Read every value below as a machine-learned estimate of what the stated method would give, not as a calculation or measurement. Some random noise has been added.

If estimated r2SCAN+rVV10 is used for Al(111) in contact with Hf-terminated HfB$_{2}$(0001) across an interface containing 3.4 atoms/nm² of chromium (remark: this method has passed no lab check, and failed one on pairs that react), the resulting work of separation (relaxed separated slabs minus the joined interface, per unit area, with the impurity on its preferred side) is 3.45 J m⁻².
Going by estimated r²SCAN, the work of separation (relaxed separated slabs minus the joined interface, per unit area, with the impurity on its preferred side) for the Y(0001)-on-tetragonal zirconia-structured ZrO$_{2}$(001) interface carrying 2.1 atoms/nm² of chlorine (remark: not checked against measurements) should be 1.7 J m⁻².
For the S–W complex (S_i–W_Ge) in Ge, estimated HSE06 gives the binding energy (positive if they attract) (between neutral defects) as 1.52 eV.
We consider the complex formed by Si-site Cu and Si-site Sc (Cu_Si–Sc_Si) in zinc-blende SiGe (ordered alloy), for which the estimated HSE06 pair binding energy for neutral defects (> 0 is attractive) is about 0.6 eV.
Q: What is the estimated HSE06 binding energy (positive if they attract) (between neutral defects) for interstitial Ni next to interstitial Ru in zinc-blende SiGe (F-43m, an ordered alloy)? A: about 0.6 eV.
Result for the dopant-decorated vacancy AsV in diamond-cubic Ge (Fd-3m, no. 227) after capturing interstitial fluorine (remark: all defects neutral), estimated HSE06 level, interstitial-to-cluster binding energy: 2.0 eV.
We consider an interface holding silicon at 0.78 monolayer coverage between TiAl(101) and Ti-terminated Ti$_{5}$Si$_{3}$(10-11) (remark: this method has passed no lab check, and failed one on pairs that react), for which the estimated r2SCAN+rVV10 relaxed film-substrate work of separation is 3.6 J m⁻².
For the binding energy E$_{b}$ for neutral pair from neutral constituents (energy released on pairing) for the Ru–Sc complex (Ru$_\text{Si}$–Sc$_\text{Si}$) in zinc-blende SiGe (F-43m, no. 216, alloy with ordered site occupancy), the estimated HSE06 value is 0.6 eV.
The short answer is that the estimated HSE06 complex binding energy (neutral pair from neutral constituents, isolated defects minus complex) for H on O's site next to interstitial Sc in rutile SnO2 (P42/mnm) is 0.4 eV.
The dopant segregation energy obtained with estimated r²SCAN for an extra sulfur atom between lattice sites at the interface of Cr$_{3}$Si (A15) on Si(110) (remark: an idealized interface) is about -3.2 eV.
At the estimated r²SCAN level, the minimum segregation energy (interface minus semiconductor interior, at the most favourable site) for one magnesium atom in place of a host Si atom sitting between the Cd film and the Si(100) surface (remark: an idealized interface) is -2.4 eV.
If estimated HSE06 is used for a pair made of a Fe interstitial and a C interstitial in GaAs, the resulting binding energy E_b (positive if bound) for neutral pair from neutral constituents is about 3.00 eV.
The estimated r²SCAN result for the minimum segregation energy (interface minus semiconductor interior, at the most favourable site) of carbon at a site normally held by Si placed at the ScP-on-Si(100) interface (remark: an idealized interface) is 0.90 eV.
The segregation energy obtained with estimated r²SCAN for a substitutional aluminum atom at the plane of contact between PtTe$_{2}$ (relaxed from COD 1537197) and Si(110) (remark: an idealized interface) is -1.5 eV.
Estimated segregation energy per atom (most stable interface position minus a position inside the semiconductor) for aluminum on a host lattice site at the interface between Ir and Si(110) (remark: an idealized interface) (estimated r²SCAN): -1.58 eV.
For the binding energy (positive if they attract) (between neutral defects) of Au_i–Fe_i in zincblende Si0.5Ge0.5 (ordered mixed crystal), estimated HSE06 yields 0.6 eV.
The estimated r²SCAN result for the interfacial segregation energy of the V$_{3}$Si/SiGe(110) heterointerface hosting one phosphorus atom in place of a host Si atom (remark: an idealized interface) is -1.9 eV.
Entry for a substitutional phosphorus atom in the interfacial region of YGa$_{6}$/Si(111) (remark: an idealized interface): estimated r²SCAN interfacial segregation energy (energy at the preferred interface site, taking the semiconductor interior as zero) = -0.9 eV.
